Estimates, from a fitted model

ML-estimated θ_D [kelvin]
AuGaY | 276
VSrSe$_3$ | 204
NiBa$_2$ | 109
Ag$_2$As$_2$O$_7$Zn (#14) | 274
K$_{0.855}$Cs$_{0.095}$Ni$_{1.86}$Se$_2$ | 197
PRh | 415
BaP$_2$Se$_2$ (#139) | 208
Bi$_2$Au$_2$Mn | 118
K6Zn9GaSb9 | 195
Bi$_2$Na | 123
Ag$_2$Se$_{0.7}$Te$_{0.3}$ (#19) | 156
PbPt$_2$Y (#225) | 188
Cu$_3$ZnN | 296
B$_3$Rh | 685
Tb$_{2.95}$Nd$_{0.05}$Pd$_4$P$_6$ | 310
Ni$_{0.75}$Cu$_{0.25}$Ga$_3$ | 336
N$_{0.4}$Te$_{0.6}$ | 172
CeNiSi | 265
Li$_{0.86}$Cu$_{0.14}$I | 170
Ta$_{0.92}$Zr$_{0.08}$ | 254
Zr$_2$Te | 270
F$_2$ | 157
TiCa$_2$YO$_6$ | 581
Cs3Sn2Te6 | 106